{"formula": "In₀.₅Ga₀.₅As₀.₁₈₇₅P₀.₈₁₂₅/Al₀.₁₈₇₅Ga₀.₈₁₂₅As heterojunction, (001) orientation, at the in-plane lattice constant of GaAs", "xc": "ML-HSE06 + spin-orbit coupling", "remark": "this method failed a lab check", "valence-band offset (In₀.₅Ga₀.₅As₀.₁₈₇₅P₀.₈₁₂₅ minus Al₀.₁₈₇₅Ga₀.₈₁₂₅As) [eV]": -0.22}
{"formula": "Au₃Sn₂Ge₂", "sg": "C2/m", "xc": "ML-DFT-r2SCAN", "estimated VBM–CBM gap [eV]": 0.00}